These calculated values have been blurred a little, so none is exact.

Going by approximate PBE0, the transition level above valence band (+1/0) for a defect pair of a sodium-on-calcium substitution and a fluorine monovacancy in cubic CaF2 (Fm-3m) should be 1.5 eV.
Approximate HSE predicts the transition level above valence band (+2/+1) for a defect pair of an arsenic-on-boron antisite and an arsenic-on-boron antisite in cubic BAs to be about 0.87 eV.
Turning to a defect pair of an iron-on-gallium substitution and a germanium-on-gallium substitution in β-Ga2O3, the approximate r²SCAN transition level above valence band (+1/0) amounts to about 2.50 eV.
The table lists the approximate HSE transition level above valence band (+2/0) for a defect pair of a silicon-on-hafnium substitution and an oxygen monovacancy in baddeleyite-type HfO2 as about 4.48 eV.
As for a defect pair of an arsenic substitutional and a magnesium substitutional in cubic diamond (C), the transition level above valence band (0/-1) with approximate r²SCAN comes out at 2.76 eV.
Here the transition level above valence band (+2/+1) for a defect pair of a phosphorus-on-silicon substitution and a zirconium monovacancy in tetragonal ZrSiO4 (I41/amd) (remark: the host may rearrange around P_Si–v_Zr(+2); a lower state of P_Si–v_Zr(+2) may be missing; the host may rearrange around P_Si–v_Zr(+1); P_Si–v_Zr can rearrange into a lower defect) is given by approximate HSE as about 1.5 eV.
What does approximate r²SCAN give for the transition level above valence band (+2/0) of Ga on Cd's site next to In on Cd's site in zinc-blende CdTe (F-43m)? about 1.19 eV.
